Estimates from a network trained on simulations

Task: estimate the ML-r²SCAN+U result for In1 Mo1 O6 Ra2 (space group I4/mmm, No. 139).
Answer: Poisson ratio 0.277